Estimates, from a fitted model

# ML-estimated coefficient of thermal conductivity [W/(m K)]; ML-estimated indentation hardness [GPa]
Cr1 Na1 O4 Si1 = 4.1 11.2
C5 O8 W1 = 4.5 3.16
hafnium cobalt arsenide HfCoAs = 6.3 7.1
sodium yttrium chloride NaYCl4 = 1.4 0.72
Be2 Ge1 O7 Yb2 = 5.0 12.0
sodium lanthanum zirconium sulfide NaLa3ZrS7 = 1.0 3.38
Fe1.9Mg0.1GeO4 = 3.9 7.4
Tm4Ga2WO12 = 2.1 9.9
calcium yttrium sulfide CaY2S4 = 2.4 3.19
scandium yttrium antimonide ScYSb = 11 3.55
F2 K1 Na1 O10 Si4 Zn2 [C2/m] = 2.1 6.9
KH4C3P3O4 = 2.2 2.45
aluminum vanadium phosphide AlVP3 = 5.8 8.0
rubidium europium iodide RbEuI3 = 0.70 0.51
intermetallic CeGa1.6Pt0.4 = 4.9 4.24
Ag1 Fe1 Ge1 O4 = 2.6 6.4